Ir₃Pa₂Ca₃N₇ (Pbam) | ML-r²SCAN | reflectance (λ = 650 nm) 35.5 %
YZn₁₂/AlGaN₂(0001) metal-semiconductor junction | ML-r²SCAN with HSE06 band edges (remark: this method failed a lab check) | barrier height Φ_Bp 2.40 eV